Be dissolved in Cu at 500 K by ML-r2SCAN meta-GGA => free energy of solute segregation to grain boundaries -0.41 eV
In dissolved in Ir at 500 K by ML-r2SCAN meta-GGA => free energy of solute segregation to grain boundaries -0.81 eV
Mn dissolved in Ag at 500 K by ML-r2SCAN meta-GGA => free energy of solute segregation to grain boundaries -0.01 eV
Sr in Co at 900 K by ML-r2SCAN meta-GGA => free energy of solute segregation to grain boundaries -1.97 eV
H dissolved in Al at 850 K by ML-r2SCAN meta-GGA => free energy of solute segregation to grain boundaries -0.18 eV
O dissolved in Ni at 900 K by ML-r2SCAN meta-GGA => free energy of solute segregation to grain boundaries -1.26 eV
Mo in Al at 650 K by ML-r2SCAN meta-GGA => free energy of solute segregation to grain boundaries -0.34 eV
Sn dissolved in W at 600 K by ML-r2SCAN meta-GGA => free energy of solute segregation to grain boundaries -1.55 eV
Ga in Pt at 650 K by ML-r2SCAN meta-GGA => free energy of solute segregation to grain boundaries -0.10 eV
Zr dissolved in Ni at 400 K by ML-r2SCAN meta-GGA => free energy of solute segregation to grain boundaries -1.16 eV
Te dissolved in Ni at 850 K by ML-r2SCAN meta-GGA => free energy of solute segregation to grain boundaries -0.92 eV
La dissolved in Ir at 600 K by ML-r2SCAN meta-GGA => free energy of solute segregation to grain boundaries -2.20 eV